Estimated by a model fitted to DFT

cubic Mo₃Ga(100)/cubic SrTl(100) | ML-predicted r²SCAN+rVV10 | work of separation 2.44 J m⁻²
tetragonal LaOF(001)/tetragonal PbClF(001) | ML-predicted r²SCAN+rVV10 | work of separation 0.95 J m⁻²
monoclinic Nb₂Se(001)/bcc Li(110) | ML-predicted r²SCAN+rVV10 | work of separation 1.24 J m⁻²
cubic TaN(100)/trigonal Cs₂PtC₂(112̄0) | ML-predicted r²SCAN+rVV10 (remark: this method failed a lab check: work of separation) | work of separation 1.06 J m⁻²
fcc Al(111)/rhombohedral BaSnF₆(101̄0) | ML-predicted r²SCAN+rVV10 (remark: this method failed a lab check: work of separation) | work of separation 0.7 J m⁻²
delafossite CuCrO₂(11̄02)/cubic TiCoSb(110) | ML-predicted r²SCAN+rVV10 | work of separation 1.44 J m⁻²
bcc Nb(110)/orthorhombic Ru₂Si(010) | ML-predicted r²SCAN+rVV10 | work of separation 5.05 J m⁻²
Fd-3m LaRh2(110) on P63/mmc Ti2AlC(0001) | ML-predicted r²SCAN+rVV10 | work of separation 4.19 J m⁻²
Cmcm ScSi(001) on Pnma Pt3Ge2(001) | ML-predicted r²SCAN+rVV10 | work of separation 2.35 J m⁻²
Au(001)/Al-terminated γ-LiAlO2-type LiAlO₂(101) | ML-predicted r²SCAN+rVV10 (remark: this method failed a lab check: a work of adhesion's change between two substrates) | work of separation 0.94 J m⁻²
cubic LaMg(110)/C15 ZrW₂(100) | ML-predicted r²SCAN+rVV10 | work of separation 2.97 J m⁻²
antiperovskite Na₃OCl(100)/tetragonal MgF₂(110) | ML-predicted r²SCAN+rVV10 | work of separation 0.77 J m⁻²